Predictions of a model fitted to DFT for known or invented materials (not simulated directly):

Calculations on Ca3SnSe4 (R-3) with ML-r2SCAN+rVV10 yield a hole mass of 0.83 m_e.

Calculations on KNpH2Br8 (No. 2) with ML-r2SCAN+rVV10 yield a hole mass of 9.0 m_e.

With ML-r2SCAN, we obtain for Sr2Fe3O8 (I41/a) a hole mass of 6.1 m_e.

Calculations on Na3Sc3VCl8 (No. 166) with ML-r2SCAN+U+rVV10 yield a hole mass of 6.3 m_e.

With ML-r2SCAN+rVV10, we obtain for NaBaBi (No. 189) a hole mass of 0.37 m_e.

With ML-r2SCAN, we obtain for Bi4As4O11S (Pc) a hole mass of 3.10 m_e.

Calculations on SeOF2 (seleninyl difluoride) (No. 14) with ML-r2SCAN+rVV10 yield a hole mass of 4.1 m_e.

With ML-r2SCAN, we obtain for Rb6Mg2BeH12 (Pnma) a hole mass of 3.6 m_e.

With ML-r2SCAN, we obtain for In11Ga12Ge2P23 (No. 6) a hole mass of 0.50 m_e.

With ML-r2SCAN+rVV10, we obtain for C16H32N4O8Ta2 (P-1) a hole mass of 12.1 m_e.

With ML-r2SCAN+rVV10, we obtain for C13H12MnN8 (No. 2) a hole mass of 15.4 m_e.

Calculations on CdGa2O4 (cadmium gallium oxide) (No. 227) with ML-r2SCAN+U yield a hole mass of 2.82 m_e.

With ML-r2SCAN, we obtain for K3ScGa2O6 (No. 12) a hole mass of 3.02 m_e.

Calculations on NaLiLa2Sn4O12 (No. 1) with ML-r2SCAN yield a hole mass of 3.5 m_e.

With ML-r2SCAN+U, we obtain for AlZnCo2O6 (R-3m) a hole mass of 3.9 m_e.

With ML-r2SCAN, we obtain for Ba9TeW2O18 (No. 148) a hole mass of 8.4 m_e.

Calculations on C12H30Br2N2PrO6 (No. 2) with ML-r2SCAN+rVV10 yield a hole mass of 15.4 m_e.

With ML-r2SCAN, we obtain for RbCaVO4 (No. 11) a hole mass of 6.3 m_e.

With ML-r2SCAN, we obtain for ZnAu2SiO4 (No. 7) a hole mass of 1.57 m_e.

Calculations on Zn2TiO4 (Imma) with ML-r2SCAN yield a hole mass of 1.47 m_e.

Calculations on CsSn2Nb3O10 (No. 26) with ML-r2SCAN yield a hole mass of 2.24 m_e.

Calculations on Er2MgH6C14S8 (No. 2) with ML-r2SCAN+rVV10 yield a hole mass of 2.59 m_e.

Calculations on Cu2PuBr6 (No. 14) with ML-r2SCAN+U+rVV10 yield a hole mass of 5.9 m_e.

With ML-r2SCAN+rVV10, we obtain for Li2SnCl6 (No. 14) a hole mass of 3.9 m_e.